At the ML-r2SCAN+rVV10 level, trigonal Ga3H14C4N7 (P3m1) shows an electron effective mass of 0.77 m_e.
According to ML-r2SCAN, without spin-orbit coupling, over all directions, tetragonal BeSiP2 (I-42d) has an electron effective mass of 0.36 m_e.
At the ML-r2SCAN+rVV10 level, orthorhombic La2Te3 (Fddd) shows an electron effective mass of 0.48 m_e.
At the ML-r2SCAN+U level, monoclinic Y2NiF8 (C2/m) shows an electron effective mass of 18.9 m_e.
According to ML-r2SCAN+U, pyrochlore Dy2Mn2O7 has an electron effective mass of 0.90 m_e.
According to ML-r2SCAN, PdF2 (C2/m) has an electron effective mass of 2.32 m_e.
According to ML-r2SCAN, orthorhombic Ba4Ti2SiO10 (Cmce) has an electron effective mass of 2.8 m_e.
At the ML-r2SCAN level, triclinic RbLiCa2WO7 (P-1) shows an electron effective mass of 3.8 m_e.
At the ML-r2SCAN+rVV10 level, H10C15N2Cl4O3 (P2/m) shows an electron effective mass of 6.5 m_e.
According to ML-r2SCAN+U, orthorhombic MnAlO2(BO3) (Cmc2_1) has an electron effective mass of 3.5 m_e.
According to ML-r2SCAN+rVV10, hexagonal La3AuGeSe7 (P6_3) has an electron effective mass of 0.76 m_e.
At the ML-r2SCAN+rVV10 level, monoclinic Ti3Sn2As6S2O29 (P2_1) shows an electron effective mass of 9.3 m_e.
According to ML-r2SCAN+U, monoclinic Bi2NiSnO6 (P2_1/c) has an electron effective mass of 1.32 m_e.
According to ML-r2SCAN+rVV10, monoclinic C10H21ClAg2O (P2_1) has an electron effective mass of 1.71 m_e.
At the ML-r2SCAN level, monoclinic LiCa3Si2N5 (C2/c) shows an electron effective mass of 1.11 m_e.
At the ML-r2SCAN level, rhombohedral KTbS2 (R-3m) shows an electron effective mass of 0.55 m_e.
According to ML-r2SCAN+rVV10, monoclinic PdSnS4 (C2/m) has an electron effective mass of 0.68 m_e.
At the ML-r2SCAN+rVV10 level, trigonal RbMgScCl6 (P-31c) shows an electron effective mass of 24.6 m_e.
According to ML-r2SCAN, Ba3NpTi2O9 (P-3m1) has an electron effective mass of 2.06 m_e.
According to ML-r2SCAN+rVV10, triclinic Rb2LiTl3Ag6Br18 (P-1) has an electron effective mass of 0.45 m_e.
According to ML-r2SCAN+rVV10, monoclinic TlAg2Hg2H2Br9 (C2/m) has an electron effective mass of 0.93 m_e.
According to ML-r2SCAN+U+rVV10, triclinic RuSi2F6 (P-1) has an electron effective mass of 6.5 m_e.
According to ML-r2SCAN+rVV10, MgCdZnS3 (Cc) has an electron effective mass of 0.231 m_e.
According to ML-r2SCAN+rVV10, orthorhombic ordered RbI0.8Cl0.2 (Immm) has an electron effective mass of 0.37 m_e.
At the ML-r2SCAN level, monoclinic Zn3MnO4 (P2/c) shows an electron effective mass of 0.232 m_e.
At the ML-r2SCAN+rVV10 level, monoclinic PbHS (P2_1/c) shows an electron effective mass of 0.32 m_e.
According to ML-r2SCAN+U, triclinic La2MnFe2BiO9 (P1) has an electron effective mass of 2.51 m_e.
At the ML-r2SCAN+rVV10 level, tetragonal K3Zn2Br7 (I4/mmm) shows an electron effective mass of 0.36 m_e.
At the ML-r2SCAN+U level, monoclinic Rb2UBr5F (Cm) shows an electron effective mass of 21.5 m_e.
At the ML-r2SCAN level, orthorhombic Y6CuSi2S14 (Ccc2) shows an electron effective mass of 8.2 m_e.
According to ML-r2SCAN+rVV10, Si10H18N2O6 (P21) has an electron effective mass of 1.90 m_e.
At the ML-r2SCAN+U level, ZnMnCuO4 (Cmcm) shows an electron effective mass of 1.70 m_e.